crystal; symmetry; case; method; remark; result
interface of Zn₀.₂₅Mg₀.₇₅S₀.₄₃₇₅Te₀.₅₆₂₅ with Zn₀.₃₇₅Cd₀.₂₅Mg₀.₃₇₅Se, coherently strained to (110)-oriented InP; -; -; ML-HSE06 + spin-orbit coupling; this method failed a lab check; conduction band offset E_c(Zn₀.₃₇₅Cd₀.₂₅Mg₀.₃₇₅Se) − E_c(Zn₀.₂₅Mg₀.₇₅S₀.₄₃₇₅Te₀.₅₆₂₅) -0.67 eV
interface of KTaO₃ with SrSnO₃, coherently strained to (001)-oriented KNbO₃; -; -; an ML model of a dielectric-dependent hybrid + spin-orbit coupling; this method failed a lab check; conduction band offset E_c(SrSnO₃) − E_c(KTaO₃) 0.30 eV
(3 1 3̄)-oriented monoclinic Ni₂Pt surface; C2/m, monoclinic; -; ML-DFT (r2SCAN); -; surface formation energy 1.86 J/m2
monolayer PtSe₂/Rh (100) interface; -; -; ML-r2SCAN+rVV10; -; work per unit area to rigidly separate the interface 1.95 J/m2
monoclinic ordered Al₁.₅Ga₀.₅Se₃; C2, monoclinic; neutral vacancy on the Se sublattice (VSe), Se-rich; ML-DFT (r2SCAN); -; E_form 2.35 eV
Dy3Bi on amorphous HfO2; -; -; ML-DFT (r2SCAN); a learned potential made the glass; unrelaxed W_ad 3.12 J/m2
Mo₂C (101) (Pbcn) contact on CaMg₂Bi₂ (101̄1) (P3̄m1); -; -; ML-r2SCAN+rVV10 with HSE06 band edges; this method failed a lab check; φ_Bn 0.46 eV
hexagonal aluminum antimonide; P6₃mc, hexagonal; Al self-interstitial (Alᵢ), in the growth that favours it most; ML-r2SCAN+rVV10 with HSE06 band edges; further charges may be stable; defect formation enthalpy with the Fermi energy at midgap 2.13 eV
Fm-3m Al(110) on I4mm BaSrTi2O6(110) [perovskite (100)]; -; -; ML-r2SCAN+rVV10; this method failed a lab check; work per unit area to separate the interface into two free surfaces 1.65 J/m2
(1 0 0)-oriented tetragonal Nb₈Rh₂₃Ag surface; P4/mmm, tetragonal; -; ML-RPBE; -; ΔE_ads(COOH) at the RPBE level -1.34 eV
rhombohedral ordered W₀.₆Mo₀.₄O₃; R3c, rhombohedral; -; ML-r2SCAN+U+rVV10; -; estimated energy band gap 2.73 eV
Pnma LaLuO3(001) on I-42d CuInS2(101), fit 2; -; -; ML-r2SCAN+rVV10 with HSE06 band edges; -; valence band offset E_v(LaLuO₃) − E_v(CuInS₂) -1.72 eV
monoclinic Cu₂CdGeSeS₃; Cm, monoclinic; H at an interstitial site (Hᵢ); an ML model of the study of a defect (r2SCAN, against HSE06's band edges); further charges may be stable; defect formation enthalpy at mid-gap E_F under the growth conditions most favourable to the defect 1.57 eV
TlBa(NO2)3; R3; -; ML-r2SCAN+rVV10; -; estimated energy band gap 2.66 eV
hexagonal Lu₆Nb₁₀RuPt₈; P6̄2m, hexagonal; -; ML-DFT (r2SCAN); -; estimated energy band gap 0.00 eV
rhombohedral Ca₂RhSe; R3̄m, rhombohedral; -; ML-r2SCANh; -; estimated energy band gap 0.00 eV
a-SiCaON (24.8 at.% Si, 18 at.% Ca, 36.6 at.% O and 20.6 at.% N); -; -; ML-r2SCAN with HSE06's shift; "a learned potential made the glass; this method failed a lab check"; estimated Tauc bandgap E_g 5.10 eV
LiCl (100) (Fm3̄m) deposited on SiS₂ (010) (Ibam); -; -; ML-r2SCAN+rVV10 with HSE06 band edges; -; valence band offset E_v(LiCl) − E_v(SiS₂) -0.81 eV
a-HfAlON (23.7 at.% Hf, 17.9 at.% Al, 26.9 at.% O and 31.6 at.% N); -; -; ML-r2SCAN+rVV10; a learned potential made the glass; mass per unit volume 7.62 g cm⁻³
BaZnF₄ (110) (Cmc2₁) deposited on Te (110) (Fd3̄m), coincidence cell 2; -; -; ML-r2SCAN+rVV10 with HSE06 band edges; -; valence band offset E_v(BaZnF₄) − E_v(Te) -3.65 eV
leiteite zinc metaarsenite; -; Sc on the Zn site (ScZn); ML-r2SCAN+rVV10 with HSE06 band edges; further charges may be stable; E(0/1-) - E_VBM 3.81 eV
(1 1 1)-oriented tetragonal Fe₃Ge surface; P4/nbm, tetragonal; -; ML-RPBE; -; ΔE_ads(CO) at the RPBE level -1.42 eV
tetragonal Mg₉Zn₁₂Te₇Se₁₄; I4̄m2, tetragonal; temperature: 300; ML-DFT (r2SCAN); -; isotropic average of the lattice thermal conductivity tensor at 300 K without isotopic disorder (phonon Boltzmann equation, r2SCAN meta-GGA) 7.7 W m-1 K-1
(2 1 2)-oriented tetragonal Y₆SnRh surface; P4/mmm, tetragonal; -; ML-DFT (r2SCAN); -; vacuum work function 3.11 eV
amorphous Ge62Ga7S13Te18; -; -; ML-r2SCAN+D3; a learned potential made the glass; ΔE_f -0.05 eV atom⁻¹
Tc5CoSc2; Amm2; neutral Co vacancy, Co-rich; ML-DFT (r2SCAN); -; E_form 1.74 eV
amorphous Si30Co50P20; -; -; ML-DFT (r2SCAN); "a learned potential made the glass; the modulus is about 15% above a fully relaxed glass's"; Young modulus 183 GPa
(31̄2̄1)-oriented rhombohedral NaReSiO₆ surface; R3̄, rhombohedral; from the bulk band edges; ML-DFT (r2SCAN); -; IP 8.08 eV
triclinic Ba₂AgTeO₆; P1̄, triclinic; -; ML-r2SCAN and HSE06; -; total (electronic + ionic) dielectric constant 17.4
hexagonal ordered WSe₀.₅S₁.₅; P6̄m2, hexagonal; -; ML-r2SCAN and r2SCAN+rVV10; -; total (electronic + ionic) dielectric constant 10.8
(1 1 0)-oriented tetragonal Ti₂FePt surface; P4/mmm, tetragonal; -; ML-DFT (r2SCAN); -; vacuum work function 4.20 eV
interface of ZnTe with Al₀.₈₇₅In₀.₁₂₅Sb, coherently strained to (001)-oriented GaSb; -; -; ML-HSE06 + spin-orbit coupling; this method failed a lab check; conduction band offset E_c(In₀.₁₂₅Al₀.₈₇₅Sb) − E_c(ZnTe) -0.10 eV